Estimates, from a fitted model

# ML-estimated melting point [K]; ML-estimated shear modulus [GPa]; ML-estimated enthalpy of formation from the elements [eV/atom]
Ge8Mo3 = 1525 106 -0.13
SiPdSe$_4$ = 956 13.1 -0.41
Zr-Hg compound Zr$_5$Hg$_3$ = 1590 45.6 -0.28
Mg-Mn compound MgMn$_2$ = 1362 50 0.00
Li$_3$SF = 1226 42.8 -2.17
titanium molybdenum carbide (Ti$_{0.95}$Mo$_{0.05}$C$_{0.96}$) (#225) = 3226 192 -0.95
cesium germanide (Cs$_3$Ge$_2$) = 786 6.1 -0.30
HoISe = 1641 14.2 -1.90
Hf2S3 = 2041 51 -1.77
In-Ag compound InAg$_2$ (#62) = 831 22.9 -0.06
Cu2HgSnSe1.2S2.8 = 1059 22.7 -0.37
CsF$_3$Mg = 1124 26.6 -3.56
cesium lead bromide (Cs$_2$PbBr$_6$) = 768 5.8 -1.37
Ag-Al compound AgAl$_2$ = 936 31.0 -0.06
ytterbium(III) hydride = 997 34.9 -0.51
MnPtSr = 1471 30.1 -0.57
Hf$_2$P$_2$S$_9$ = 1166 13.9 -0.98
InC$_{12}$Cl$_{15}$ = 452 4.14 -0.22
Er-Hg compound Er$_2$Hg = 1554 31.0 -0.44
Cd6Mo = 975 37.1 0.08
Ta5Al3 = 2226 93 -0.27
Y5Cd3 = 1343 28.0 -0.32
Na$_{12}$As$_4$Se$_{13}$ = 778 9.8 -0.90
rubidium barium sulfide (Rb$_2$Ba$_3$S$_4$) = 1540 15.4 -2.00